Machine-learning estimates, not calculations

surrogate r²SCAN+rVV10 run on CsCuO (100) (Cmcm)/SiO2 (001) (I-42d) interface finished: work of separation per unit area = 2.41 J m⁻²
surrogate r²SCAN+rVV10 run on AlB2 (0001) (P6/mmm)/Sr3BiN (110) (Pm-3m) interface (remark: this method failed a lab check: work of separation) finished: work of separation per unit area = 1.26 J m⁻²
surrogate r²SCAN+rVV10 run on YCo5 (0001) (P6/mmm)/PdCoO2 (01-15) (R-3m) interface finished: work of separation per unit area = 3.01 J m⁻²
surrogate r²SCAN+rVV10 run on Nb4AlC3 (0001) (P63/mmc)/BaF2 (111) (Fm-3m) interface (remark: this method failed a lab check: work of separation) finished: work of separation per unit area = 0.77 J m⁻²
surrogate r²SCAN+rVV10 run on RbHoO2 (10-14) (R-3m)/BiAlO3 (11-20) (R3c) interface finished: work of separation per unit area = 1.39 J m⁻²
surrogate r²SCAN+rVV10 run on AuSn4 (110) (Ccce)/TiB2 (10-12) (P6/mmm) interface finished: work of separation per unit area = 2.48 J m⁻²
surrogate r²SCAN+rVV10 run on TaAs (103) (I41md)/AgAuF4 (112) (I4/mcm) interface (remark: this method failed a lab check: work of separation) finished: work of separation per unit area = 1.95 J m⁻²
surrogate r²SCAN+rVV10 run on Zr3O (10-11) (R-3c)/YNi2 (100) (Fd-3m) interface finished: work of separation per unit area = 3.39 J m⁻²
surrogate r²SCAN+rVV10 run on Zr2InN (0001) (P63/mmc)/FeAl6 (100) (Cmcm) interface finished: work of separation per unit area = 3.34 J m⁻²
surrogate r²SCAN+rVV10 run on I4/mmm Gd2BiO2(001) on P4/mbm V3B2(201) finished: work of separation per unit area = 2.71 J m⁻²
surrogate r²SCAN+rVV10 run on WN (10-10) (P-6m2)/TiSi2 (021) (Cmcm) interface finished: work of separation per unit area = 1.36 J m⁻²
surrogate r²SCAN+rVV10 run on Al (110) (Fm-3m)/NbRu (101) (P4/mmm) interface finished: work of separation per unit area = 3.32 J m⁻²
surrogate r²SCAN+rVV10 run on ZrIr3 (100) (Pm-3m)/Bi2OS2 (001) (P4/nmm) interface (remark: this method failed a lab check: work of separation) finished: work of separation per unit area = 2.48 J m⁻²
surrogate r²SCAN+rVV10 run on Cu3Au (111) on a ZnGa2O4 (001) (spinel type) substrate (remark: this method failed a lab check: a work of adhesion's change between two substrates) finished: interface separation energy = 1.16 J m⁻²
surrogate r²SCAN+rVV10 run on Sr (001) on a LiTaO3 (11−20) (lithium niobate type) substrate (remark: this method failed a lab check: a work of adhesion's change between two substrates) finished: interface separation energy = 1.31 J m⁻²
surrogate r²SCAN+rVV10 run on Mg2Sn (110) (Fm-3m)/PbS (110) (Fm-3m) interface finished: work of separation per unit area = 0.74 J m⁻²
surrogate r²SCAN+rVV10 run on Nb4AlC3 (0001) (P63/mmc)/Ni (111) (Fm-3m) interface finished: work of separation per unit area = 5.02 J m⁻²
surrogate r²SCAN+rVV10 run on ZrGe2 (010) (Cmcm)/NbGa3 (112) (I4/mmm) interface finished: work of separation per unit area = 3.15 J m⁻²
surrogate r²SCAN+rVV10 run on YB12 (110) (Fm-3m)/Cu2HgGeS4 (110) (I-42m) interface (remark: this method failed a lab check: work of separation) finished: work of separation per unit area = 1.91 J m⁻²
surrogate r²SCAN+rVV10 run on Pnma BaCu2Se2(101) on P-421m BaS3(100) finished: work of separation per unit area = 1.12 J m⁻²
surrogate r²SCAN+rVV10 run on P63/mmc Co(10-11) on Fm-3m ThGe(100) finished: work of separation per unit area = 3.09 J m⁻²
surrogate r²SCAN+rVV10 run on Fm-3m TaN(100) on P4/nmm AcOBr(001) (remark: this method failed a lab check: work of separation) finished: work of separation per unit area = 0.5 J m⁻²
surrogate r²SCAN+rVV10 run on I41md NbP(001) on P63/m PrBr3(10-10) (remark: this method failed a lab check: work of separation) finished: work of separation per unit area = 1.06 J m⁻²
surrogate r²SCAN+rVV10 run on ZrSiSe (001) (P4/nmm)/ZnAs2 (100) (P21/c) interface (remark: this method failed a lab check: work of separation) finished: work of separation per unit area = 0.3 J m⁻²